These calculated values have been blurred a little, so none is exact

* ZnSe, interstitial H in charge state +1, zinc-blende: approximate HSE06 long-range migration barrier (in all three dimensions) 0.22 eV
* fluorite-type NiSi2, P_Si–V_Si pair: approximate r2SCAN migration barrier (in all three dimensions) 1.68 eV
* GaSb (F-43m), Hf hopping via vacancies, zinc-blende, on Ga's site, paired with a vacancy of Ga, charge -2: approximate HSE06 (remark: At the lowest form or the saddle a carrier is only weakly bound, and spreads over much of the supercell) migration energy (in all three dimensions) 1.68 eV
* zinc-blende AlAs, F_int carrying total charge -1: approximate r2SCAN rate-limiting migration barrier (in all three dimensions) 1.27 eV
* LaAlO3, interstitially diffusing Na [+1], rhombohedral: approximate r2SCAN migration barrier (in all three dimensions) 1.07 eV
* rhombohedral YOF, interstitial Na in the +1 charge state: approximate r2SCAN migration barrier (within the (0 0 1) plane) 3.44 eV
* TiN (Fm-3m), Si migration by the vacancy mechanism, rock-salt, on Ti's site, paired with a vacancy of Ti: approximate r2SCAN (remark: The lowest form has the vacancy as far from the guest as the definition allows, so they may repel, and be kept together only by the definition) migration barrier (in all three dimensions) 3.48 eV
* YF3, mobile interstitial Mo in the +2 charge state, orthorhombic, unpaired electrons: 2: approximate r2SCAN energy barrier for diffusion (excluding formation) (along [0 1 0]) 1.95 eV
* Al2O3 (C2/m), interstitial Ga diffusion, θ-phase, charge +3: approximate r2SCAN migration barrier (along [0 1 0]) 0.57 eV
* CoSi2 (Fm-3m), vacancy-mediated Zr diffusion, fluorite-type, on Co's site, paired with a vacancy of Co: approximate r2SCAN kinetic barrier to long-range diffusion (in all three dimensions) 2.32 eV
* Ge, interstitially diffusing Zn, q = +2, diamond-cubic: approximate HSE06 long-range migration barrier (in all three dimensions) 0.12 eV
* Sc2O3 (Ia-3), migration of interstitial In, bixbyite, charge +1: approximate r2SCAN migration energy (in all three dimensions) 1.46 eV
* Cu2O (Pn-3m), Au(i), q = +1, cuprite: approximate r2SCAN (remark: The lowest form's or the saddle's largest moves, in the smaller cell and then in HSE06, add up to over 0.8 Å, so HSE06's value is less sure) diffusion barrier (in all three dimensions) 0.02 eV
* ZrO2 (P21/c), C migration by the vacancy mechanism, monoclinic, on O's site, paired with a vacancy of O, charge 0: approximate HSE06 migration enthalpy (along [0 1 0]) 2.34 eV
* LiTaO3 (R3c), vacancy-mediated Cl_O (V_O partner) [+3], rhombohedral: approximate r2SCAN (remark: The guest and the vacancy have formal charges of one sign, so they may repel, and be kept together only by the definition) activation energy for migration (within the (0 0 1) plane) 1.57 eV
* SnO2, +1 state of the Cl interstitial, rutile: approximate r2SCAN migration barrier (along [0 0 1]) 1.18 eV
* polar orthorhombic HfO2, interstitial As in charge state +5: approximate HSE06 diffusion barrier (along [0 0 1]) 2.95 eV
* HfZrO4, Pt in interstitial configuration, q = +2, ordered ferroelectric: approximate HSE06 rate-limiting migration barrier (along [1 0 0]) 2.18 eV
* AlN, Cl interstitial in the -1 charge state, wurtzite: approximate r2SCAN (remark: r2SCAN's barrier changed by +0.32 eV from the smaller supercell to the larger, so it may not be converged in the cell's size) energy barrier for diffusion (excluding formation) (within the (0 0 1) plane) 1.56 eV
* BeO (P63mc), In migration by the interstitial mechanism, wurtzite, charge +1: approximate r2SCAN diffusion barrier (in all three dimensions) 2.38 eV
* diamond, Mn interstitial in charge state +1: approximate r2SCAN energy barrier for diffusion (excluding formation) (in all three dimensions) 2.51 eV
* ZrSiO4, +3 state of Sb atom at an interstitial site, zircon-type: approximate r2SCAN migration energy (along [0 0 1]) 1.03 eV
* ZnO, +3 state of Cr on interstitial sites, wurtzite, unpaired electrons: 3: approximate r2SCAN migration energy (within the (0 0 1) plane) 0.95 eV
* Ir, Ir-site Sn with an adjacent Ir vacancy, fcc: approximate r2SCAN migration barrier (in all three dimensions) 2.86 eV